Neural-network predictions for known or invented materials (not calculations)

At the ML-r²SCAN level, amorphous Sn33In32Zn27Ga8 oxide (remark: a learned potential made the glass) shows a low-frequency dielectric constant of 15.0. At the ML-r²SCAN level, non-crystalline Al0.51Si0.33Ca0.09K0.07O1.55 (remark: a learned potential made the glass) shows a low-frequency dielectric constant of 6.74. According to ML-r²SCAN, non-crystalline P0.46Na0.43Si0.08Ga0.03O1.57 (remark: a learned potential made the glass) has a low-frequency dielectric constant of 5.87. At the ML-r²SCAN level, non-crystalline As0.47B0.26Se0.27 (remark: a learned potential made the glass) shows a low-frequency dielectric constant of 11.8.